Rough figures, taken from calculations and perturbed at random

Ta replacing Zr next to Mg replacing Zr (Ta_Zr–Mg_Zr) in monoclinic zirconia (P2₁/c) was studied in approximate HSE06, where its (−/2−) double acceptor level above the valence band equals 5 eV.